{"formula": "melt-quenched amorphous Ge₀.₆₁Al₀.₃₉O₀.₉₄N₀.₅₇₆", "xc": "ML-r2SCAN", "remark": "a learned potential made the glass", "formation energy [eV/atom]": -1.83}
{"formula": "melt-quenched amorphous Ge₂₁Te₇₉", "xc": "ML-r2SCAN+D3", "remark": "a learned potential made the glass", "formation energy [eV/atom]": 0.08}
{"formula": "melt-quenched amorphous 83.2SiO₂-8.1Sc₂O₃-8.6TiO₂ (mol%)", "xc": "ML-r2SCAN", "remark": "a learned potential made the glass", "formation energy [eV/atom]": -3.02}
{"formula": "amorphous Si73Y27 oxide", "xc": "ML-r2SCAN", "remark": "a learned potential made the glass", "formation energy [eV/atom]": -3.14}
{"formula": "melt-quenched amorphous 36.1La₂O₃-53.1SiO₂-10.9MgO (mol%)", "xc": "ML-r2SCAN", "remark": "a learned potential made the glass", "formation energy [eV/atom]": -3.41}
{"formula": "melt-quenched amorphous 51.5Al₂O₃-25.8SrO-22.7SiO₂ (mol%)", "xc": "ML-r2SCAN", "remark": "a learned potential made the glass", "formation energy [eV/atom]": -3.16}
{"formula": "melt-quenched amorphous Ga₂₀Si₃₈Te₄₂", "xc": "ML-r2SCAN+D3", "remark": "a learned potential made the glass", "formation energy [eV/atom]": -0.08}
{"formula": "amorphous Si59Sr41 oxide", "xc": "ML-r2SCAN", "remark": "a learned potential made the glass", "formation energy [eV/atom]": -3.11}
{"formula": "melt-quenched amorphous 66.7GeO₂-18.7Al₂O₃-14.7Ta₂O₅ (mol%)", "xc": "ML-r2SCAN", "remark": "a learned potential made the glass", "formation energy [eV/atom]": -2.56}
{"formula": "melt-quenched amorphous Si₀.₅Al₀.₃Sc₀.₂O₀.₉₄₉N₀.₅₃₄", "xc": "ML-r2SCAN", "remark": "a learned potential made the glass", "formation energy [eV/atom]": -2.40}
{"formula": "a-Ge₁₀Si₇Ga₈₃", "xc": "ML-r2SCAN+D3", "remark": "a learned potential made the glass", "formation energy [eV/atom]": -0.52}
{"formula": "melt-quenched amorphous 36.8Al₂O₃-52.9SiO₂-10.3Ta₂O₅ (mol%)", "xc": "ML-r2SCAN", "remark": "a learned potential made the glass", "formation energy [eV/atom]": -3.00}
{"formula": "melt-quenched amorphous 56.9La₂O₃-26.6Ta₂O₅-16.5SiO₂ (mol%)", "xc": "ML-r2SCAN", "remark": "a learned potential made the glass", "formation energy [eV/atom]": -3.40}
{"formula": "amorphous Ge5Te95", "xc": "ML-r2SCAN+D3", "remark": "a learned potential made the glass", "formation energy [eV/atom]": 0.11}
{"formula": "amorphous Sb78Y22 oxynitride with 23% N", "xc": "ML-r2SCAN", "remark": "a learned potential made the glass", "formation energy [eV/atom]": -1.72}
{"formula": "melt-quenched amorphous As₅₇S₄₃", "xc": "ML-r2SCAN+D3", "remark": "a learned potential made the glass", "formation energy [eV/atom]": 0.00}
{"formula": "melt-quenched amorphous Mg₀.₆₁Si₀.₂₃Y₀.₁₆O₀.₆₅₅N₀.₄₃₇", "xc": "ML-r2SCAN", "remark": "a learned potential made the glass", "formation energy [eV/atom]": -2.23}
{"formula": "amorphous As98Ti2 oxynitride with 16% N", "xc": "ML-r2SCAN", "remark": "a learned potential made the glass", "formation energy [eV/atom]": -1.56}
{"formula": "melt-quenched amorphous As₃₉Se₄₂Te₁₉", "xc": "ML-r2SCAN+D3", "remark": "a learned potential made the glass", "formation energy [eV/atom]": 0.02}
{"formula": "melt-quenched amorphous 66.7SiO₂-13Al₂O₃-20.3MgO (mol%)", "xc": "ML-r2SCAN", "remark": "a learned potential made the glass", "formation energy [eV/atom]": -2.96}
{"formula": "melt-quenched amorphous As₂₀Si₁₅Te₅₉Se₆", "xc": "ML-r2SCAN+D3", "remark": "a learned potential made the glass", "formation energy [eV/atom]": 0.04}
{"formula": "melt-quenched amorphous 63.5Al₂O₃-26.1SiO₂-10.4Y₂O₃ (mol%)", "xc": "ML-r2SCAN", "remark": "a learned potential made the glass", "formation energy [eV/atom]": -3.18}
{"formula": "melt-quenched amorphous 65Al₂O₃-35Y₂O₃ (mol%)", "xc": "ML-r2SCAN", "remark": "a learned potential made the glass", "formation energy [eV/atom]": -3.36}
{"formula": "melt-quenched amorphous 71SiO₂-20.6Al₂O₃-8.4Y₂O₃ (mol%)", "xc": "ML-r2SCAN", "remark": "a learned potential made the glass", "formation energy [eV/atom]": -3.09}